Estimates, from a fitted model

Table. ML-estimated thermal conductivity [W/mK].
Al₂GeO₅ 8
MgTeSe₄ 1.0
TiHf₂Bi 12
Cs₃InI₆ 0.35
TeGeS 2.2
Mo₀.₆Nb₀.₄Te₂ 4.3
Mg₂SbO₄OH 5.5
Cs₀.₆K₂.₄Sb₂Br₉ 0.34
Cr₂V₂O₁₁ [R-3m, no. 166] 3.2
Nb₂PdS₆ 13
TbAgO₂ 5.5
Mo0.96Rh0.04F6 1.6
Ca₃MnBi₅ 8.0
FeP₂Dy₆ 1.6
Cs₃Bi₂O₉ 1.1
AgSb₀.₈Bi₀.₂Te₂ 3.0